{"formula": "orthorhombic YSiBi", "sg": "Cmcm, No. 63", "xc": "ML-r2SCAN+rVV10", "spectral reflectance R(λ) at 650 nm [%]": 53.5}
{"formula": "MgAg2Zn2Ga2", "sg": "C2/m", "xc": "ML-r²SCAN", "spectral reflectance R(λ) at 650 nm [%]": 78.1}
{"formula": "monoclinic Y4FeIr intermetallic", "sg": "C2/c, No. 15", "xc": "ML-r²SCAN", "spectral reflectance R(λ) at 650 nm [%]": 51.3}
{"formula": "orthorhombic Y3Zn2Ga intermetallic", "sg": "Cmmm, No. 65", "xc": "ML-r²SCAN", "spectral reflectance R(λ) at 650 nm [%]": 53.7}
{"formula": "Rh2Mg7Ga2", "sg": "C2/m", "xc": "ML-r²SCAN", "spectral reflectance R(λ) at 650 nm [%]": 58.0}
{"formula": "hexagonal strontium rhodium tin silicide (SrRh6Sn3Si)", "sg": "P-6m2, No. 187", "xc": "ML-r²SCAN", "spectral reflectance R(λ) at 650 nm [%]": 55.5}
{"formula": "TaV5Os4", "sg": "P4/mmm", "xc": "ML-r²SCAN", "spectral reflectance R(λ) at 650 nm [%]": 57.9}
{"formula": "MnAlNi2Ag4Te3", "sg": "Pmma", "xc": "ML-r²SCAN", "spectral reflectance R(λ) at 650 nm [%]": 44.0}
{"formula": "orthorhombic MnCoRhAl intermetallic", "sg": "Pmmm, No. 47", "xc": "ML-r²SCAN", "spectral reflectance R(λ) at 650 nm [%]": 50.8}
{"formula": "orthorhombic MgPd4In intermetallic", "sg": "Cmmm, No. 65", "xc": "ML-r²SCAN", "spectral reflectance R(λ) at 650 nm [%]": 63.3}
{"formula": "rhombohedral TlRh3 intermetallic", "sg": "R-3m, No. 166", "xc": "ML-r²SCAN", "spectral reflectance R(λ) at 650 nm [%]": 69.9}
{"formula": "rhombohedral Ca3Y2B4As6Au10", "sg": "R-3m, No. 166", "xc": "ML-r²SCAN", "spectral reflectance R(λ) at 650 nm [%]": 46.5}
{"formula": "tetragonal BaHfBi intermetallic", "sg": "P4/nmm, No. 129", "xc": "ML-r2SCAN+rVV10", "spectral reflectance R(λ) at 650 nm [%]": 36.3}
{"formula": "monoclinic tin niobium sulfide (SnNb4S8)", "sg": "C2/m, No. 12", "xc": "ML-r2SCAN+rVV10", "spectral reflectance R(λ) at 650 nm [%]": 32.7}
{"formula": "tetragonal DyHoLu2Al2 intermetallic", "sg": "I-42m, No. 121", "xc": "ML-r²SCAN", "spectral reflectance R(λ) at 650 nm [%]": 59.8}
{"formula": "rhombohedral YAgCo2 intermetallic", "sg": "R-3m, No. 166", "xc": "ML-r²SCAN", "spectral reflectance R(λ) at 650 nm [%]": 55.9}
{"formula": "Co12In3Bi", "sg": "P4/mmm", "xc": "ML-r²SCAN", "spectral reflectance R(λ) at 650 nm [%]": 61.9}
{"formula": "tetragonal Mg19Ga3GePd12", "sg": "P4/mmm, No. 123", "xc": "ML-r²SCAN", "spectral reflectance R(λ) at 650 nm [%]": 75.6}
{"formula": "cubic NiZnMg intermetallic", "sg": "F-43m, No. 216", "xc": "ML-r²SCAN", "spectral reflectance R(λ) at 650 nm [%]": 65.4}
{"formula": "trigonal Sr6RhPt2 intermetallic", "sg": "P-31m, No. 162", "xc": "ML-r²SCAN", "spectral reflectance R(λ) at 650 nm [%]": 51.0}
{"formula": "tetragonal palladium indium arsenide (Pd8In2As)", "sg": "P4/mmm, No. 123", "xc": "ML-r²SCAN", "spectral reflectance R(λ) at 650 nm [%]": 67.1}
{"formula": "orthorhombic Ni5PdGa6 intermetallic", "sg": "Cmmm, No. 65", "xc": "ML-r²SCAN", "spectral reflectance R(λ) at 650 nm [%]": 40.2}
{"formula": "tetragonal Co2PdIr intermetallic", "sg": "I-4m2, No. 119", "xc": "ML-r²SCAN", "spectral reflectance R(λ) at 650 nm [%]": 67.8}
{"formula": "VPd9Bi2", "sg": "P4/mmm", "xc": "ML-r²SCAN", "spectral reflectance R(λ) at 650 nm [%]": 64.3}